Estimates, from a fitted model

# ML-estimated highest Γ-point phonon frequency [cm⁻¹]; ML-estimated average atomic volume [Å³]; ML-estimated bulk modulus K [GPa]
HfZn2O4, 710 11.82 160
ErRu4P12, 510 15.09 181
Cr5CuTe8, 250 24.7 55
Nb2CrO8, 1000 14.36 69
Y1.4Gd0.6MnCoO6, 650 11.20 177
Ce2Sn2S7 (Fd-3m, #227), 350 23.3 64
Cs3Cd3CF10, 800 17.88 49.5
Cs2NaY0.98Cr0.02Cl6, 280 30.8 20.7
Hf0.95Ti0.05Se2, 240 24.7 36.1
Ca2Y6Zr6RuO25, 790 12.72 166
Mg0.95Fe2.05O4, 670 10.54 171
O9Ru2Sr3Zn, 750 12.57 136
TbOF, 490 13.45 140
La0.06Ce0.94Sb2 (Cmce), 170 29.1 59
VMoH3O7, 2300 11.72 30.8
LiAuN2, 1200 12.30 56